compound	symmetry	case	method	result
FLa$_3$O$_4$	R-3m, no. 166	(0001) slab	ML-GGA-PBEsol	ionization potential (IP) 5.50 eV
ILi$_3$Se	P2$_1$/m, no. 11	-	ML-r2SCAN+rVV10	conduction-band effective mass 0.38 m_e